A fitted model's guesses for possibly hypothetical materials

When NdOs4P12 (space group P4mm) is calculated with ML-r2SCAN, the Young's modulus is 292 GPa.
We ran ML-r2SCAN+rVV10 shifted to the HSE06 gap on C26H36CrN2O14 (space group P-1) and found that its efficiency of an ideal solar cell 0.5 μm thick by direct absorption is 4.0 %.